Rough figures, taken from calculations and perturbed at random.

Within the approximate HSE approximation, the transition level above valence band (-1/-3) for the carbon–lanthanum complex (C_O–La_Zr) in monoclinic ordered Hf0.5Zr0.5O2 (Pc, monoclinic, ordered alloy phase) takes the value about 3.45 eV.
Note that the approximate r2SCAN+rVV10 with HSE06 band edges hole barrier from the lower sheet into the upper for a HfS2/HfSe2 heterobilayer (remark: this method failed a lab check: barrier for holes) is 0.97 eV.
Modelling the tantalum–vacancy pair moving on the titanium sublattice in anatase TiO2 (-3 charge state) (remark: The r2SCAN search in 96 sites also met a path whose top is at only about 2.3 eV) with approximate r²SCAN, one finds that the migration barrier (along [1 0 0]) is about 2.69 eV.
When the junction between ZnxCd1−xSe (x = 0.6875) and ZnS1−xSex (x = 0.875), (001) orientation, at the in-plane lattice constant of GaAs is treated with approximate HSE06 with spin–orbit coupling, the hole barrier from the first layer into the second is 0.12 eV.
